Values estimated by a neural network for known or invented materials (not simulated directly).

## amorphous SiO2/HfO2 stack with an oxide layer whose cations are 75% rubidium and 25% europium
ML-r2SCAN meta-GGA results
remark: a learned potential made the glass; this method failed a lab check; the HfO2 is largely crystalline
threshold shift: -1.808 V

## amorphous SiO2/HfO2 stack with an oxide layer whose cations are 75% sodium and 25% tellurium
ML-r2SCAN meta-GGA results
remark: a learned potential made the glass; this method failed a lab check; the HfO2 is largely crystalline
threshold shift: -1.372 V

## amorphous SiO2/HfO2 with an oxide layer of 75% Sm and 25% Nb
ML-r2SCAN meta-GGA results
remark: a learned potential made the glass; this method failed a lab check; the HfO2 is largely crystalline
threshold shift: -0.357 V

## amorphous SiO2/HfO2 with an oxide layer of 75% Yb and 25% Ba
ML-r2SCAN meta-GGA results
remark: a learned potential made the glass; this method failed a lab check; the HfO2 is largely crystalline
threshold shift: -0.629 V

## amorphous SiO2/HfO2 interface modified by a layer of gallium oxide
ML-r2SCAN meta-GGA results
remark: a learned potential made the glass; this method failed a lab check; the HfO2 is largely crystalline
threshold shift: 0.134 V

## amorphous SiO2/HfO2 with an oxide layer of 75% Sc and 25% Ce
ML-r2SCAN meta-GGA results
remark: a learned potential made the glass; this method failed a lab check; the HfO2 is largely crystalline
threshold shift: -0.304 V

## amorphous SiO2/HfO2 stack with an oxide layer whose cations are 75% lanthanum and 25% titanium
ML-r2SCAN meta-GGA results
remark: a learned potential made the glass; this method failed a lab check; the HfO2 is largely crystalline
threshold shift: -0.496 V

## amorphous SiO2/HfO2 stack with an oxide layer whose cations are 75% indium and 25% tungsten
ML-r2SCAN meta-GGA results
remark: a learned potential made the glass; this method failed a lab check; the HfO2 is largely crystalline
threshold shift: -0.166 V

## amorphous SiO2/HfO2 stack with an oxide layer whose cations are 75% neodymium and 25% lanthanum
ML-r2SCAN meta-GGA results
remark: a learned potential made the glass; this method failed a lab check; the HfO2 is largely crystalline
threshold shift: -0.597 V

## amorphous SiO2/HfO2 stack with an oxide layer whose cations are 75% sodium and 25% scandium
ML-r2SCAN meta-GGA results
remark: a learned potential made the glass; this method failed a lab check; the HfO2 is largely crystalline
threshold shift: -1.308 V

## amorphous SiO2/HfO2 stack with an oxide layer whose cations are 50% gallium and 50% indium
ML-r2SCAN meta-GGA results
remark: a learned potential made the glass; this method failed a lab check; the HfO2 is largely crystalline
threshold shift: -0.037 V

## amorphous SiO2/HfO2 stack with an oxide layer whose cations are 75% cesium and 25% samarium
ML-r2SCAN meta-GGA results
remark: a learned potential made the glass; this method failed a lab check; the HfO2 is largely crystalline
threshold shift: -1.802 V